Learned estimates of DFT results for possibly hypothetical materials (not simulated directly)

a-SiO$_2$/a-HfO$_2$ (oxide layer: 50% La + 50% Ra, 10.9×10¹⁴ cations/cm²)
functional: ML-DFT (r2SCAN)
remark: a learned potential made the glass; this method failed a lab check; the HfO2 is largely crystalline
gate threshold voltage shift: -0.917 V